Calculated results with some random noise added

monoclinic HfO<sub>2</sub>, La<sub>Hf</sub>–Mg<sub>Hf</sub> pair by approximate HSE06 (remark: the host may rearrange around La_Hf–Mg_Hf(0); the host may rearrange around La_Hf–Mg_Hf(-1)) => charge-state transition level (0/-) under the CBM 4.49 eV